| formula | symmetry | case | functional | remark | result |
|---|---|---|---|---|---|
| Al2Au7In2O9Zn2 | Pn-3 | - | ML-DFT-r2SCAN | - | shear modulus 41 GPa |
| 2L-InSBr | - | - | ML-r²SCAN+rVV10 | this method failed a lab check | work of separation 0.20 J m-2 |
| Bi4O11V2 | P-1 | neutral oxygen vacancy (Vac_O), O-rich chemical potentials | ML-DFT-r2SCAN | - | formation energy 3.2 eV |
| P-6m2 NbN(10-10) on R-3m MgB9N(0001) | - | - | ML-r²SCAN+rVV10 | this method failed a lab check | work of separation 2.5 J m-2 |
| huntite-type Al3B4NdO12 | - | aluminum vacancy (V_Al) diffusion, ion charge: 1, path: the easiest | ML-r²SCAN on a learned potential's paths | - | migration energy barrier 2.5 eV |
| RbNaCeS3 | P21/m | - | ML-r²SCAN+rVV10 | - | hole effective mass mh* 4 m0 |
| junction between Al0.8125In0.1875As and Ga0.4375In0.5625P on In0.25Ga0.75As(001) | - | - | ML-HSE06 with spin–orbit coupling | this method failed a lab check | VBO (In0.1875Al0.8125As − In0.5625Ga0.4375P) 0.0 eV |
| B8Co8LaTh2U | P4/mmm | - | ML-DFT-r2SCAN | - | estimated E_gap 0.0 eV |
| NaCu2VS4 | P-42m | - | ML-DFT-r2SCAN | - | electronic contribution to the dielectric constant from r2SCAN 5.0 |
| AgInTe2(001) (I-42d)/InN(11-20) (P6_3mc) interface, coincidence cell 4 | - | - | ML-r²SCAN+rVV10 | this method failed a lab check | work of separation 1.1 J m-2 |
| Al6Hg3O24Te3V | R-3m | - | ML-r²SCAN+rVV10 | - | hole effective mass mh* 4 m0 |
| AsBiIr2Rb2 | P3m1 | - | ML-r²SCAN+rVV10 | - | E_f -0.2 eV per atom |